Ag (silver), dilute-limit Mg incorporation by ML-r2SCAN meta-GGA → enthalpy of dissolution of the solute from its elemental form -0.6 eV
ZrNi2 (Fd-3m) by ML-r2SCAN meta-GGA (remark: without LO-TO splitting) → highest optical phonon frequency at Γ 328 cm^-1
In0.1875Al0.25Ga0.5625As0.375P0.625/Al0.0625Ga0.9375As on GaAs(001) by ML-HSE06 with spin–orbit coupling (remark: this method failed a lab check) → VBO (first layer relative to the second layer) -0.3 eV
Sn-terminated 211 MAX-type Zr2SnC(0001)–Pd(111) interface by ML-r2SCAN+rVV10 (remark: this method failed a lab check) → work of interfacial separation per unit area 3.7 J/m²
amorphous Si68Al16Y16 oxynitride with 65% N by ML-r2SCAN+rVV10 (remark: a learned potential made the glass) → modulus of elasticity 174 GPa
tetragonal Ti2C (dititanium carbide) (#136) by ML-r2SCAN meta-GGA → average linear thermal expansivity at T = 300 K 5 ×10⁻⁶ K⁻¹
orthorhombic C7H8S3 (#19) by ML-r2SCAN meta-GGA → electronic part of the relative permittivity at the r²SCAN level 3.2
tetragonal Mg-V-Ga-Co compound Mg4VGa3Co4 (#79), Vac_Co^{0} defect, Co-rich by ML-r2SCAN meta-GGA → energy of formation 0.6 eV
cubic Sn2Cu3Si3As6 (#217), (310) face by ML-r2SCAN meta-GGA → ionization potential 4.9 eV
zircon-type HfSiO4(101)–Na(110) interface by ML-r2SCAN+rVV10 with HSE06 band edges → n-type barrier height 2.3 eV
orthorhombic bismuth copper selenide BiCuSe2 (#62), Rh_Cu defect by ML-r2SCAN+rVV10 with HSE06 band edges (remark: further charges may be stable) → (0/1+) defect level above the top of the valence band 0.6 eV
orthorhombic cobalt aluminum silicide CoAl2Si (#62), (102) face by ML-RPBE → RPBE adsorption energy of O -1.6 eV